Surrogate-model predictions

germanium, interstitial Bi atoms in the +1 charge state; ML-estimated HSE06; long-range migration barrier 1.34 eV
GaN in P63mc, migration of interstitial arsenic, wurtzite, charge +1; ML-predicted HSE06; hopping barrier for long-range diffusion 1.08 eV
monoclinic ZrO2, nearest-neighbour pair of Ge at a site normally held by Zr and Li substituting for Zr; estimated HSE06 (remark: shallow levels aren't counted); transition level for -3/-5 relative to the VBM 4.26 eV
zinc-blende ZnSe, Nb_Zn-V_Se pair; estimated HSE06 (remark: shallow levels aren't counted); ε(+3/+1) − E_V 0.83 eV
2H-WSe2 in P63/mmc, complex of the Sn-on-W substitution and one C atom in place of a host Se atom at nearest-neighbour separation; ML-estimated HSE06 (remark: shallow levels aren't counted); transition level above valence band (0/-1) 0.25 eV
fluorite CeO2, Hf on Ce's site next to Mn on Ce's site; ML-predicted HSE06 (remark: shallow levels aren't counted); thermodynamic +2/+1 level above the valence band 0.81 eV
zinc-blende GaAs, nearest-neighbor pair of Be on the Ga site and B at a Ga site; ML-predicted HSE06; pair binding energy at total charge -1 -0.07 eV
tetragonal GeO2, substitutional K on the Ge site in the first coordination shell of a single Ti atom replacing Ge; estimated HSE06 (remark: shallow levels aren't counted); +2/+1 ionization level above the VBM 0.18 eV
HfZrO4 in Pc, Sc substituting for Hf paired with Te on the O site, an ordered alloy; ML-predicted HSE06 (remark: shallow levels aren't counted); energy of the +1/-1 transition above the valence band top 2.29 eV
Al2O3 in C2/m, C substituting O and migrating via a O vacancy in charge state +2, θ-phase; estimated r2SCAN; migration barrier 2.53 eV
beta-Si3N4 in P63/m, Ca_Si-C_i pair; ML-HSE06 (remark: shallow levels aren't counted); (-1/-2) level measured from the valence band maximum 3.48 eV
3C-SiC, S_C substitutional defect as a nearest neighbour of Be occupying one Si site; surrogate HSE06; pair binding energy for a Fermi level at mid-gap 3.03 eV
alpha-quartz SiO2, Sb in place of one Si atom beside S replacing an O atom; ML-estimated HSE06; energy lowering upon pairing, S_O(+2) + Sb_Si(+1) → S_O–Sb_Si(+3) -0.49 eV
β-Ga2O3 in C2/m, first-neighbour pair formed by Ti at a site normally held by Ga and interstitial F; estimated HSE06; binding energy associated with Ti_Ga(0) + F_i(-1) → Ti_Ga–F_i(-1) 0.32 eV
crystalline InGaZnO4, with Ga and Zn ordered in rows, complex of Nb substituting for In and a Co_i interstitial; ML-estimated HSE06; charge-conserving binding energy for Nb_In(+2) + Co_i(+1) + 2 e⁻ → Nb_In–Co_i(+1) -0.54 eV
BN, I_N–V_N complex [-1], hexagonal; ML-r2SCAN; activation energy for migration 5.59 eV